Properties predicted by machine learning (not first-principles results):

| compound | theory | remark | density [g/cc] |
|---|---|---|---|
| amorphous Zn0.82Si0.18O1.18 | ML-r²SCAN+rVV10 | a learned potential made the glass | 4.83 |
| amorphous Ni0.67P0.33 | ML-DFT (r2SCAN) | a learned potential made the glass | 7.25 |
| amorphous Ti86Pb14 oxide | ML-r²SCAN+rVV10 | a learned potential made the glass | 4.77 |
| amorphous Pb0.46Te0.16Se0.38 | ML-r²SCAN+rVV10 | a learned potential made the glass | 7.19 |
| amorphous Al0.55Si0.29Ca0.16O1.565 | ML-r²SCAN+rVV10 | a learned potential made the glass | 2.80 |
| amorphous Si0.44Sb0.11Te0.45 | ML-r²SCAN+rVV10 | a learned potential made the glass | 4.38 |
| amorphous Nb55Sr26Al19 oxynitride with 35% N | ML-r²SCAN+rVV10 | a learned potential made the glass | 4.63 |
| amorphous W0.67Zn0.33O2.34 | ML-r²SCAN+rVV10 | a learned potential made the glass | 5.70 |
| amorphous Al0.75Na0.25O1.25 | ML-r²SCAN+rVV10 | a learned potential made the glass | 2.78 |
| SiO2-Li2O-ZrO2 glass (molar ratio 71.7:15.6:12.7) | ML-r²SCAN+rVV10 | a learned potential made the glass | 2.66 |
| amorphous Mg0.37Hf0.34Sr0.23Nb0.06O1.43 | ML-r²SCAN+rVV10 | a learned potential made the glass | 5.97 |
| amorphous Si68Zr32 oxide | ML-r²SCAN+rVV10 | a learned potential made the glass | 3.11 |
| amorphous Si0.23Sb0.28Te0.49 | ML-r²SCAN+rVV10 | a learned potential made the glass | 5.02 |
| amorphous Ga0.79Mg0.21O1.395 | ML-r²SCAN+rVV10 | a learned potential made the glass | 4.82 |
| amorphous Si52In37Al11 oxide | ML-r²SCAN+rVV10 | a learned potential made the glass | 4.01 |
| amorphous Fe0.65Ta0.18Ti0.14C0.03 | ML-DFT (r2SCAN) | a learned potential made the glass | 9.41 |
| amorphous Nb0.46Si0.21Ti0.21Zr0.12O2.23 | ML-r²SCAN+rVV10 | a learned potential made the glass | 3.95 |
| amorphous Ta0.72Al0.15Zr0.13O2.285 | ML-r²SCAN+rVV10 | a learned potential made the glass | 6.86 |
| amorphous Ti59Fe41 | ML-DFT (r2SCAN) | a learned potential made the glass | 5.69 |
| amorphous Ga0.8Al0.2O1.5 | ML-r²SCAN+rVV10 | a learned potential made the glass | 4.86 |
| amorphous Si43O36Li21 oxide | ML-r²SCAN+rVV10 | a learned potential made the glass | 2.47 |
| amorphous Ti35Te34Mo31 oxide | ML-r²SCAN+rVV10 | a learned potential made the glass | 4.89 |
| amorphous Mo45Sn37Zr18 oxide | ML-r²SCAN+rVV10 | a learned potential made the glass | 5.57 |
| amorphous HfBOxNy (Hf:B = 56:44, O:N = 52:48) | ML-r²SCAN+rVV10 | a learned potential made the glass | 7.31 |